Predictions of a model fitted to DFT for possibly hypothetical materials:

At the ML-r2SCAN+rVV10 level, Pd(001) on MoB2(01−12) (rhombohedral MoB2 structure) (remark: this method failed a lab check) shows an interfacial cleavage energy of 4.15 J/m².
At the ML-r2SCAN+rVV10 level, molybdenum disilicide-structured MoSi2(110) covered by La(001) (remark: this method failed a lab check) shows an interfacial cleavage energy of 2.77 J/m².
According to ML-r2SCAN+rVV10, Ga-ended 211 MAX-structured Ti2GaC(0001) covered by CuAu(101) (remark: this method failed a lab check) has an interfacial cleavage energy of 2.70 J/m².
According to ML-r2SCAN+rVV10, rutile-structured SnO2(101) covered by Ta(110) (remark: this method failed a lab check) has an interfacial cleavage energy of 4.58 J/m².
According to ML-r2SCAN+rVV10, Ca-ended orthorhombic perovskite-structured CaZrO3(010) covered by Au(111) (remark: this method failed a lab check) has an interfacial cleavage energy of 0.86 J/m².
At the ML-r2SCAN+rVV10 level, SiC(110) (zinc blende type) covered by W(110) (remark: this method failed a lab check) shows an interfacial cleavage energy of 4.24 J/m².
At the ML-r2SCAN+rVV10 level, Ni(111) on Ru-ended RuSi(111) (caesium chloride structure) (remark: this method failed a lab check) shows an interfacial cleavage energy of 3.85 J/m².
At the ML-r2SCAN+rVV10 level, orthorhombic perovskite-structured CaZrO3(001) covered by Pt(111) (remark: this method failed a lab check) shows an interfacial cleavage energy of 1.43 J/m².